Machine-learned estimates follow: all values approximate what the named method would give, and none is a calculation or measurement. Some random noise has been added.

The surrogate r2SCAN value of the relaxed separation energy per unit area for the silver(111)-on-rock salt-structured tantalum nitride (001) interface carrying 14.2 H atoms per square nanometre (remark: not checked against measurements) is about 0.5 J m-2.
We consider a defect pair of Ru at the Si position and Pd at the Ge position in zinc-blende SiGe (an ordered alloy), for which the surrogate HSE06 binding energy Eb for neutral defects (isolated defects minus complex) is 0.2 eV.
The surrogate r²SCAN+rVV10 functional places the film-substrate work of separation (including relaxation, with the impurity remaining on the surface where it is more stable) for an overlayer of bismuth(0001) on Mo-terminated strontium molybdate(IV) (001) with 1.17 ML of Cl at the buried interface (remark: this method has passed no lab check, and failed one on pairs that react) at 0.7 J m-2.
Density functional theory with surrogate r2SCAN puts the impurity-modified work of separation for the Al3Sc(111)/VSi-terminated trivanadium silicide (001) stack with Cl at an areal density of 2.3 nm^-2 between the layers (remark: not checked against measurements) at about 1.0 J m-2.
When the Ba_Mo substitutional defect adjacent to substitutional Sr on the Mo site in monolayer molybdenum diselenide (remark: all defects neutral) is treated with surrogate HSE06, the pairwise binding energy is 0.9 eV.
